ML estimates for materials that may not exist (not first-principles results):

With ML-r2SCAN, we obtain for a neutral Ta vacancy in BaY2Ta3CuO12 (space group Fddd) (Ta-rich) an E_form of 6.9 eV.